To the reader: each result here is what a machine-learned model estimates the named functional would give, not a calculation or measurement. Some random noise has been added.

The ML-predicted HSE06 number for the complex binding energy (sum of the two neutral formation energies minus that of the neutral pair) of one Na atom in place of a host Cu atom adjacent to the Li interstitial in Cu2O is 1.55 eV.
For a single Fe interstitial in the first coordination shell of an interstitial C atom in bulk 2H-MoS2 (remark: all defects neutral), the ML-predicted HSE06 defect-defect binding energy is 2.25 eV.
Modelling an interstitial Al atom and interstitial Ti on neighbouring sites in anatase TiO2 with ML-predicted HSE06, one finds that the neutral-pair binding energy (positive when the pair is more stable than its separate neutral parts) is about -0.6 eV.
With ML-predicted HSE06, the neutral-pair binding energy for Al at a site normally held by W and the Si_W substitutional defect on neighbouring sites in bulk 2H-WSe2 is 0.99 eV.
We report the ML-predicted HSE06 binding energy for Ti at a site normally held by Al and a single C interstitial side by side in wurtzite AlN (remark: all defects neutral) as 2.7 eV.
The pair binding strength (energy by which the neutral pair lies below its separate neutral constituents) obtained with ML-predicted HSE06 for the Ru_Ge substitutional defect immediately neighbouring an extra vanadium atom between lattice sites in quartz-type GeO2 is 5.33 eV.
For monoclinic ZrO2 containing Ta substituting for Zr and Sb substituting for O as nearest neighbours, the neutral-pair binding energy (positive when the pair is more stable than its separate neutral parts) at the ML-predicted HSE06 level of theory is 2.4 eV.
The ML-predicted HSE06 value of the binding energy (energy released when two neutral defects form a neutral pair) for a complex of the Ru-on-Te substitution and an adsorbed Zn atom at nearest-neighbour separation in monolayer MoTe2 is 2.1 eV.
With ML-predicted HSE06, the binding energy (cost of moving the two defects far apart, all species neutral) for the Ti_i defect as a nearest neighbour of the H_O substitutional defect in InGaZnO4 is 0.37 eV.
For the defect-defect binding energy for the H_As substitutional defect paired with Co occupying one Al site at nearest-neighbour distance in AlAs (F-43m) (remark: all defects neutral), the ML-predicted HSE06 value is 0.4 eV.
In ML-predicted HSE06, the binding energy (separated minus paired, all defects neutral) associated with S at an interstitial site adjacent to a single Mn interstitial in polar orthorhombic HfO2 is about 3.6 eV.
For a single Sn atom replacing La and P at a site normally held by O on neighbouring sites in LaAlO3 (R-3c), the neutral-pair binding energy (positive when the pair is more stable than its separate neutral parts) at the ML-predicted HSE06 level of theory is 4.51 eV.
Here the binding energy (separated minus paired, all defects neutral) for the first-neighbour pair formed by substitutional Br on the Sb site and C occupying one Ga site in zinc-blende GaSb is given by ML-predicted HSE06 as 0.5 eV.
In the ML-predicted HSE06 description of a single Br atom replacing O paired with the P-on-O substitution at nearest-neighbour distance in crystalline InGaZnO4, with Ga and Zn ordered in rows, the pair binding energy (neutral charge states, negative if unbound) is 1.2 eV.
The table lists the ML-predicted HSE06 neutral complex binding energy for the product of Mn at an interstitial site falling into the V_W defect in bulk 2H-WS2 as 4.54 eV.
Note that the ML-predicted HSE06 pairwise binding energy for a single Mo atom replacing Zn immediately neighbouring substitutional Bi on the Se site in ZnSe (F-43m) (remark: all defects neutral) is 3.17 eV.
For the defect binding energy (pair and separate parts all uncharged, positive means bound) of the In vacancy with Co on the In sublattice as its nearest neighbour in In0.5Ga0.5As, with In and Ga in alternate (001) planes (the real alloy is mostly random), ML-predicted HSE06 yields -0.1 eV.
The ML-predicted HSE06 data give the binding energy (cost of moving the two defects far apart, all species neutral) for Li substituting for Sn with an extra Pd atom between lattice sites as its nearest neighbour in rutile SnO2 as 7.06 eV.
